Estimates, from a fitted model

# ML-estimated lattice constant a [Å]; ML-estimated bulk modulus [GPa]; ML-estimated mean atomic volume [Å³]; ML-estimated Debye temperature [K]; ML-estimated room-temperature thermal conductivity [W/(m K)]
Cs2SiH6 [Fm-3m] = 9.43 12 18.36 179 1.16
Cs2KLaBr6 [Fm-3m] = 11.93 14 41.9 126 0.55
Ca<sub>0.95</sub>Fe<sub>0.05</sub>O [No. 225] = 6.071 120 13.87 629 9.2
La<sub>5.064</sub>Si<sub>2.3654</sub>Ni<sub>0.0986</sub>Ga<sub>0.472</sub> [No. 193] = 10.71 51 29.3 218 0.86
Mn4Ag3 [I4/mmm] = 3.326 80 16.18 284 26.5
Mg1 Ni4 Yb1 [No. 216] = 7.12 130 14.01 322 22.3
Fe10 Ga2 Y1 [No. 139] = 8.03 130 13.62 390 10.8
Nb<sub>3.07</sub>Bi<sub>0.93</sub> [No. 223] = 5.373 160 18.80 278 5.8
cubic YMn2.99Zn15.24In3.016Ge0.754 [Fd-3m, cubic] = 11.10 80 16.69 306 14.0
Ag6 Co1 S4 [No. 186] = 8.18 61 18.99 179 0.367
Na<sub>2</sub>Li<sub>0.97</sub>Ag<sub>0.03</sub>Be<sub>2</sub>F<sub>7</sub> [No. 113] = 9.61 38 11.69 386 1.83
Y2Te [I4/mcm] = 5.469 60 28.3 237 6.1
As2 Cd1 Ce1 Ga1 [No. 164] = 4.259 62 24.0 235 1.73
LaCa<sub>0.22</sub>Ba<sub>0.78</sub>NiO<sub>4</sub> [No. 139] = 3.890 120 13.65 366 3.07
Ba1 Pd2 Sn2 [No. 139] = 4.720 64 24.1 193 14.6
C1 Cu1 La2 [No. 194] = 4.315 60 23.5 223 3.49
As2 Ni1 Zr6 [No. 189] = 7.43 130 19.46 345 13.0
Pb3 Pt5 Si1 [No. 193] = 8.39 130 18.79 169 9.7
O1 Sb1 Sn1 [No. 166] = 4.123 37 22.0 235 6.9
Cr2 I9 Tl3 [No. 194] = 7.36 15 36.6 108 0.473
Ti0.5Zr0.5Zn2 [Fd-3m] = 7.24 110 16.02 347 18.3
In2Te0.3S2.7 [R-3m] = 7.66 48 24.0 226 1.27
In1 Ru1 Sn2 [No. 216] = 7.43 100 21.1 255 4.21
InBe5P [P4/mmm] = 4.293 90 11.74 589 30.7